Estimated by a model fitted to DFT

- wurtzite gallium mononitride, Ti_Ga–Sb_Ga pair: ML-estimated hybrid DFT (HSE06) (remark: shallow levels aren't counted) (+2/+1) defect level above the top of the valence band 3.11 eV
- monoclinic hafnium(IV) oxide (P2_1/c, No. 14), Si_Hf–Na_Hf pair: ML-predicted hybrid DFT (HSE06) (remark: shallow levels aren't counted) (0/−1) defect level above the top of the valence band 0.9 eV
- diamond cubic Si (Fd-3m), Se on Si's site next to interstitial vanadium (V, which isn't a vacancy): ML-predicted hybrid DFT (HSE06) (remark: shallow levels aren't counted) (+1/0) defect level above the top of the valence band 0.97 eV